Within ML-r²SCAN, TaRu on ZnSe(001) is found to have an interfacial energy of 0.79 J m-2.
monoclinic CaCu5Si13Ir in C2/m, #12 was studied in ML-r²SCAN, where its plasma energy equals 2.55 eV.